1. rhombohedral GeTe (11-20)/cubic TaC (100): ML-r²SCAN+rVV10 (remark: this method failed a lab check) work of separation 0.89 J/m²
2. SnSeS (C2), interstitial S, in the growth that favours it most: ML-r²SCAN+rVV10 with HSE06 band edges (remark: further charges may be stable) formation energy with Fermi level in mid gap 0.78 eV
3. orthorhombic Sr4N2Se (Cmcm, No. 63), 300 K: ML-r²SCAN isotopically pure lattice thermal conductivity 1.79 W/(m K)
4. monoclinic Sc2Ba3Ge4O14 (C2, No. 5): ML-HSE estimated band gap 5.37 eV
5. ZnTe/AlxGa1−xSb (x = 0.875) interface (substrate: GaSb(001)): ML-HSE06 with spin–orbit coupling (remark: this method failed a lab check) hole barrier from the first layer into the second -0.41 eV
6. Pm-3m HfRu(110) on F-43m HgSe(110), fit 3: ML-r²SCAN+rVV10 with HSE06 band edges (remark: this method failed a lab check) electron barrier -0.85 eV
7. hexagonal GaCu3Nb2 (P6_3/mmc, No. 194): ML-r²SCAN estimated band gap 0.00 eV
8. orthorhombic Ca5N2As2 (Cmce, No. 64), (001)-oriented surface, from the bulk band edges: ML-HSE ionization potential 2.45 eV
9. two-layer CsHg5Cl11: ML-r²SCAN+rVV10 (remark: this method failed a lab check) work of separation 0.375 J/m²
10. tetragonal ZrGeO4 (001)/cubic Lu2O3 (100): ML-r²SCAN+rVV10 (remark: this method failed a lab check) work of separation 1.54 J/m²
11. TlSbSe2 (P21/m), (12-1) surface, from the bulk band edges: ML-HSE ionization potential 4.89 eV
12. cubic Nb3Au (110)/monoclinic Ni3Sn4 (001): ML-r²SCAN+rVV10 (remark: this method failed a lab check) work of separation 3.67 J/m²
13. BaSnO3/KTaxNb1−xO3 (x = 0.5) interface (substrate: PrScO3(001)): an ML model of a dielectric-dependent hybrid with spin–orbit coupling (remark: this method failed a lab check) hole barrier from the first layer into the second -0.51 eV
14. orthorhombic Sc8V2GaRe2GeIr2 (Amm2, No. 38): ML-r²SCAN plasma frequency 1.98 eV
15. monoclinic Ce5YSi2Ag2I6 (P2_1/c, No. 14): ML-r²SCAN+rVV10 estimated band gap 0.00 eV
16. K3Ag2CsAsP17 (P1): ML-HSE estimated band gap 2.38 eV